Rough figures, taken from calculations and perturbed at random.

Question: For Nb$_2$O$_5$(100) (C2/c) on GeF$_2$(100) (P2$_1$2$_1$2$_1$), what is the valence-band offset (film minus the substrate) in approximate r²SCAN+rVV10 with HSE06 band edges? Answer: -2.34 eV.
In the approximate r2SCAN description of interstitial hydrogen diffusion in wurtzite AlN (q = -1), the migration energy barrier along the [0 0 1] direction is about 1.3 eV.
The approximate HSE06 functional places the pairing energy for $\mathrm{F_{O}}^{+}$ + $\mathrm{Mg_{Ga}}^{-}$ → ($\mathrm{F_{O}}$–$\mathrm{Mg_{Ga}}$)$^{0}$ (positive = bound) for the $\mathrm{F_{O}}$–$\mathrm{Mg_{Ga}}$ center in monoclinic Ga$_2$O$_3$ at 0.78 eV.
In this work, the pairing energy for $\mathrm{Si_{Hf}}^{0}$ + $\mathrm{W_{Hf}}^{2+}$ → ($\mathrm{Si_{Hf}}$–$\mathrm{W_{Hf}}$)$^{2+}$ (positive = bound) for the $\mathrm{Si_{Hf}}$–$\mathrm{W_{Hf}}$ center in monoclinic HfO$_2$ (P2$_1$/c) at the approximate HSE06 level is about 0.97 eV.
